{"formula": "CdZn3Se4", "sg": "P-43m", "case": "(100) surface", "xc": "ML-DFT-r2SCAN", "fluorine adsorption energy calculated with the r²SCAN functional [eV]": 0.71}
{"formula": "ScSnF7", "sg": "Imm2", "xc": "ML-r2SCAN+rVV10", "estimated Eg [eV]": 5.68}
{"formula": "Sr2GeO4", "sg": "I4/mmm", "case": "interstitial O", "xc": "ML-r2SCAN with HSE06 band edges", "remark": "further charges may be stable", "E(+1/0) - E_VBM [eV]": 0.78}
{"formula": "(010)-oriented monoclinic Ba1 F10 Fe2 Ga1 surface", "sg": "C2/c", "case": "from the bulk band edges", "xc": "ML-DFT-HSE06", "valence band maximum below the vacuum level [eV]": 5.97}
{"formula": "amorphous Nd0.6Nb0.4O1.9 on monolayer MoS2", "xc": "ML-r2SCAN with hybrid band edges", "remark": "a learned potential made the glass; this method failed a lab check; 4f levels left out", "conduction band offset (barrier for electrons) [eV]": 2.57}
{"formula": "(110)-oriented orthorhombic Mn1 Ni3 surface", "sg": "Pmmm", "xc": "an ML model of the study of adsorption in HSE06 (starting from r2SCAN's structures)", "sulfur adsorption energy calculated with the HSE06 hybrid functional [eV]": -2.26}
{"formula": "(101)-oriented triclinic Bi1 F14 K3 Ni3 surface", "sg": "P-1", "case": "from the bulk band edges", "xc": "ML-DFT-r2SCAN", "valence band maximum below the vacuum level [eV]": 7.14}
{"formula": "Zn contact on SiGe(001)", "xc": "ML-r2SCAN with HSE06 band edges", "remark": "this method failed a lab check", "ΦBn [eV]": 0.77}
{"formula": "CaO(100) (Fm-3m)/PbS(100) (Fm-3m) junction", "xc": "ML-r2SCAN+rVV10 with HSE06 band edges", "VBO (CaO relative to PbS) [eV]": -1.81}
{"formula": "monoclinic Ag1 Cr2 S4", "sg": "C2/m", "xc": "ML-r2SCAN+rVV10", "modulus of rigidity [GPa]": 21.6}
{"formula": "a-SiO2/IrPd interface", "xc": "ML-DFT-r2SCAN", "remark": "a learned potential made the glass", "ideal work of separation with unrelaxed surfaces [J/m2]": 0.36}
{"formula": "monolayer HfS2 on TiTe2", "xc": "ML-r2SCAN+rVV10 with HSE06 band edges", "remark": "this method failed a lab check", "ΦBn [eV]": 0.29}
{"formula": "titanium-silicon-tellurium glass (34 at.% Ti, 26 at.% Si and 40 at.% Te)", "xc": "ML-DFT-r2SCAN", "remark": "a learned potential made the glass", "static k value": 18.9}
{"formula": "NiCaO2", "sg": "Pna21", "case": "Ca on Ni's site, in the growth that favours it most", "xc": "ML-r2SCAN with HSE06 band edges", "remark": "further charges may be stable", "defect formation energy E^f for a mid-gap Fermi level [eV]": 1.02}
{"formula": "Si0.28125Ge0.65625Sn0.0625/Sn0.09375Ge0.90625 heterostructure (substrate: Si0.9375Ge0.0625(001))", "xc": "ML-HSE06+SOC", "remark": "this method failed a lab check", "VBO (Si0.28125Ge0.65625Sn0.0625 relative to Ge0.90625Sn0.09375) [eV]": -0.35}
{"formula": "rhombohedral C1 Si1", "sg": "R3m", "case": "Zn replacing Si (ZnSi)", "xc": "an ML model of the study of a defect (r2SCAN, against HSE06's band edges)", "remark": "further charges may be stable", "defect formation energy at mid-gap under the most favorable growth conditions [eV]": 3.71}
{"formula": "(101)-oriented tetragonal Ca1 Fe1 N2 surface", "sg": "I-42d", "xc": "ML-DFT-r2SCAN", "workfunction [eV]": 2.77}
{"formula": "monoclinic Ba4 O10 Pu3", "sg": "C2/m", "xc": "ML-r2SCAN+U", "estimated Eg [eV]": 1.52}
{"formula": "rhombohedral Al2 N5 P1 Zn2", "sg": "R3", "xc": "ML-r2SCAN+rVV10", "CBM effective mass [mₑ]": 0.37}
{"formula": "amorphous Si67Al25Sc8 oxynitride with 40% N", "xc": "ML-DFT-r2SCAN", "remark": "a learned potential made the glass", "formation energy per atom [eV per atom]": -2.20}
{"formula": "orthorhombic Ag1 Au1 H2 O2", "sg": "Pnnm", "xc": "ML-DFT-r2SCAN", "average lattice thermal conductivity κL at 300 K without isotope scattering (Boltzmann transport equation, r2SCAN) [W m⁻¹ K⁻¹]": 3.3}
{"formula": "Mg(0001) (P63/mmc) covered by ZrB2(10-11) (P6/mmm)", "xc": "ML-r2SCAN+rVV10", "remark": "this method failed a lab check", "work of separation (WoS) [J/m2]": 2.12}
{"formula": "SnAs4P2Se10", "sg": "P-1", "case": "(010) surface", "xc": "ML-r2SCAN+rVV10", "surface formation energy [J/m2]": 0.20}
{"formula": "cubic Fe3 Ga1 Ir6 Y3 Zr3", "sg": "F-43m", "xc": "ML-DFT-r2SCAN", "estimated Eg [eV]": 0.00}